Surrogate-model predictions for possibly hypothetical materials:

## FrGaO<sub>2</sub> in I4/mcm
ML-r2SCAN+rVV10, quasi-harmonic to first order results
r²SCAN orientation-averaged coefficient of linear thermal expansion at room temperature: 17 ppm/°C